Estimates, from a fitted model

compound | ML-estimated relative permittivity
HoMnSe₃ = 19
CoIn1.2Sb1.8Te0.004 = 32
Y₂RuO₅ = 16
CuPO₄ = 6.7
La5Nd3O12 = 27
KErIBr3 = 6.7
LiAgWO₄ = 10
Eu₀.₈Ba₀.₂CrO₃ = 19
Sr₄Mg₄PN₇ = 15
PbZrSi₂O₇ = 20
Cd₂Si (Fm3̄m) = 22
Ba₁.₉₇Sr₀.₀₃YbNbCe₀.₀₁₈O₆.₀₃₆ (Fm3̄m) = 35
CuI2 = 7.9
BaYTiNbO7 = 63
Ga₂Al₂SnO₈ = 10
MgZrF6 = 5.1
Be₀.₆₃Mg₀.₃₇O = 9
LiNbS₃ = 28
TlCuClTeO₅ = 10
CaGeAs₄O₁₃ = 8
Li₃GaP₂ = 12
ErBi2S2I5 = 19
SnSb₄O₁₁ = 14
Eu₃V₆O₆N₈ = 18